## La5In2Sn2 (Cmce)
ML-r²SCAN results
ΔHf: -0.73 eV atom⁻¹